Estimates for ideal, clean interfaces

WS2(0001) [P63/mmc] covered by KTaO3(110) [Pm-3m] by ML-r²SCAN+rVV10 → work of separation 0.3 J/m²
Ag2F(10-10) [P-3m1] covered by Pt2Si(100) [I4/mmm] by ML-r²SCAN+rVV10 → work of separation 1.8 J/m²
BaSO4(100) (baryte structure) covered by Cr(110) by ML-r²SCAN+rVV10 (remark: this method failed a lab check: a work of adhesion's change between two substrates) → work of separation 0.9 J/m²
C(111) [Fd-3m] covered by LuMg(111) [Pm-3m] by ML-r²SCAN+rVV10 (remark: this method failed a lab check: work of separation) → work of separation 4.7 J/m²
C(0001) [P63/mmc] covered by PtGe(101) [Pnma] by ML-r²SCAN+rVV10 → work of separation 0.4 J/m²
Pm-3n V3Si(100) on Pm-3m ThTe(110) by ML-r²SCAN+rVV10 → work of separation 2.4 J/m²
Pm-3m RuAl(100) on Fd-3m PrMg2(111) by ML-r²SCAN+rVV10 → work of separation 4.4 J/m²
Ca(111) [Fm-3m] covered by Ni(111) [Fm-3m] by ML-r²SCAN+rVV10 → work of separation 2.7 J/m²
Ni2Si(210) (Co2Si structure) covered by Rh(111) by ML-r²SCAN+rVV10 (remark: this method has passed no lab check, and failed one on pairs that react) → work of separation 4.4 J/m²
HgCdTe2(100) [P-4m2] [zincblende (110)] covered by ZrOS(110) [P213] by ML-r²SCAN+rVV10 → work of separation 0.4 J/m²
MoO2(001) [P42/mnm] covered by Nb5Se4(110) [I4/m] by ML-r²SCAN+rVV10 → work of separation 1.5 J/m²
Ti2AlC(0001) [P63/mmc] covered by LaMg2(111) [Fd-3m] by ML-r²SCAN+rVV10 → work of separation 2.9 J/m²
ThTe(110) [Pm-3m] covered by Au(100) [Fm-3m] by ML-r²SCAN+rVV10 → work of separation 2.4 J/m²
IrSi(011) (MnP structure) covered by Nb(110) by ML-r²SCAN+rVV10 (remark: this method has passed no lab check, and failed one on pairs that react) → work of separation 4.2 J/m²
LaCuO2(01-12) [R-3m] covered by KrF2(101) [I4/mmm] by ML-r²SCAN+rVV10 → work of separation 2.2 J/m²
Mn2Au(001) [I4/mmm] covered by Cu3Al(100) [Pmmn] by ML-r²SCAN+rVV10 → work of separation 2.7 J/m²